Task: estimate the ML-r2SCAN+rVV10 result for Cs$_{3}$Ag$_{2}$Te$_{7}$ (space group I4/mmm).
Answer: N(E$_{F}$) with SOC 0.370 per eV per atom

Task: estimate the ML-r2SCAN+rVV10 result for BaCuSb (space group F-43m).
Answer: N(E$_{F}$) with SOC 0.0335 per eV per atom